Estimated by a model fitted to DFT

Calculations on an I substitutional on S adjacent to antisite S on the Mo sublattice in 2H-molybdenum disulfide (space group #194) with ML-predicted HSE yield an E_b (positive if bound) for p-type limit, E_F = E_v of 0.38 eV. Calculations on diffusion of interstitial H in β-gallium oxide (space group #12) (-1 charge state) with estimated HSE yield a migration barrier of 0.96 eV. With ML-HSE, we obtain for a Mn substitutional on Hf adjacent to a W substitutional on Hf in monoclinic hafnium oxide (space group #14) (remark: shallow levels aren't counted) a transition level ε(2+/3+) measured from the VBM of 0.64 eV. Calculations on an I substitutional on S adjacent to an interstitial Be atom in 2H-tungsten disulfide with ML-predicted HSE (remark: shallow levels aren't counted) yield a transition level ε(+/2+) measured from the VBM of 0.36 eV. With ML-predicted HSE, we obtain for La on Zr's site next to O on Hf's site in HfZrO4 (space group Pc) (an ordered alloy) (remark: shallow levels aren't counted) a transition level ε(−/0) measured from the VBM of 1.54 eV. Calculations on an interstitial Cr atom adjacent to an interstitial F atom in magnesium oxide (space group #225) with ML-predicted HSE (remark: shallow levels aren't counted) yield a transition level ε(2+/3+) measured from the VBM of 0.04 eV. Calculations on B-vacancy-assisted migration of B-site Ca in zinc-blende boron nitride (space group #216) (-4 charge state) with ML-HSE yield a migration barrier of 3.54 eV. With ML-HSE, we obtain for a C substitutional on In adjacent to a P substitutional on In in bixbyite indium oxide (space group #206) (remark: shallow levels aren't counted) a transition level ε(3+/4+) measured from the VBM of 0.03 eV.